Machine-learning estimates for materials that may not exist (not simulated directly).

When tin replacing oxygen in C2H6KO6P (space group P2_1/c, monoclinic) is calculated with ML-HSE06 (remark: further charges may be stable), the (0/+) donor level above the valence band is 2.91 eV.
When HfS2(0001) (P-3m1) on a KPrO2(0001) (R-3m) substrate is calculated with ML-r2SCAN+rVV10 with HSE06 band edges (remark: 4f levels left out), the VBO (HfS2 relative to KPrO2) is -0.86 eV.
We ran ML-r²SCAN on a (11-20)-oriented surface of TiTa2N2 (space group R-3m, rhombohedral) and found that its work function φ is 3.75 eV.
We ran ML-r2SCAN+rVV10 with HSE06 band edges on a MoSi2(001) (I4/mmm) contact on RbI(110) (Fm-3m) (remark: this method failed a lab check) and found that its n-type SBH is 2.30 eV.
We ran ML-r²SCAN on Lu2W3O12 (space group P-1, triclinic) and found that its predicted bandgap is 4.01 eV.
When the Ge(111)–RuGa interface is calculated with ML-r2SCAN with HSE06 band edges (remark: this method failed a lab check), the n-type SBH is 0.68 eV.
When Cd7ZnNHTe8 (space group P1, triclinic) is calculated with ML-r²SCAN, the ε∞ (r2SCAN) is 7.89.
When a dilute P impurity in fcc Ag is calculated with ML-r²SCAN, the heat of solution ΔH_sol from the pure element is 0.77 eV.
When (ClF6)(BF4) (space group P4/n, tetragonal) (calculated at 300 K) is calculated with ML-r²SCAN, the lattice thermal conductivity κ_pure of isotopically pure material is 0.79 W/m-K.
We ran ML-r²SCAN on Li3PrBi2 (space group P-3m1, trigonal) and found that its G is 30.4 GPa.
We ran ML-r²SCAN on Fe5P4Se (space group I4/m, tetragonal) and found that its ħω_p is 2.35 eV.
We ran ML-HSE06 with spin–orbit coupling on InAs/In0.375Ga0.625As on AlAs0.25Sb0.75(001) (remark: this method failed a lab check) and found that its VBO (InAs relative to In0.375Ga0.625As) is -0.14 eV.
We ran ML-r2SCAN+rVV10 with HSE06 band edges on oxygen replacing iodine in ReI3 (space group P2_1/m, monoclinic) (remark: further charges may be stable) and found that its (0/+) donor level above the valence band is 0.24 eV.
When PbHfxTi1−xO3 (x = 0.25)/KTaO3 on NdGaO3(001) is calculated with an ML model of a dielectric-dependent hybrid with spin–orbit coupling (remark: this method failed a lab check), the VBO (PbHf0.25Ti0.75O3 relative to KTaO3) is 1.35 eV.
We ran ML-r2SCAN+rVV10 on a (111)-oriented surface of K8As2Po (space group Immm, orthorhombic) and found that its IP is 1.92 eV.
When the interface between Al(001) and Sb2O3(100) (valentinite type) is calculated with ML-r2SCAN+rVV10 (remark: this method failed a lab check), the work of separation W_sep is 0.29 J/m^2.
When Li5AlSi2O8 (space group R3, rhombohedral) is calculated with ML-r²SCAN, the ΔEf is -2.78 eV atom⁻¹.
When K2W2O7 (space group P2_1/c, monoclinic) is calculated with ML-r2SCANh (remark: without LO-TO splitting), the highest Γ-point phonon frequency is 976 cm-1.
When YTmUO6 (space group C2/c, monoclinic) is calculated with ML-r²SCAN (remark: 4f levels left out), the predicted bandgap is 2.11 eV.
We ran ML-r²SCAN on a (110)-oriented surface of ordered Zr0.5Ti0.5Nb7 (space group Cmmm, orthorhombic) and found that its surface energy per unit area is 2.28 J/m^2.
When silicon magnesium oxynitride glass (Mg/(Si+Mg) = 0.42, N/(N+O) = 0.47) is calculated with ML-r2SCAN+rVV10 (remark: a learned potential made the glass), the material density is 2.88 g/cm^3.
When the Ba_Zr + Zr_Ba antisite pair in BaZrN2 (space group I4_1/amd, tetragonal) (charge: 0) is calculated with ML-r²SCAN, the energy cost of swapping two nearby atoms is 2.72 eV.
We ran ML-r2SCAN+rVV10 on monolayer SnSe2 on Pb(100) and found that its unrelaxed separation energy per unit area is 0.65 J/m^2.
We ran ML-HSE06 with spin–orbit coupling on In0.125Al0.875As0.8125P0.1875/In0.3125Al0.1875Ga0.5As0.5Sb0.5 on AlAs(001) (remark: this method failed a lab check) and found that its VBO (In0.125Al0.875As0.8125P0.1875 relative to In0.3125Al0.1875Ga0.5As0.5Sb0.5) is -1.22 eV.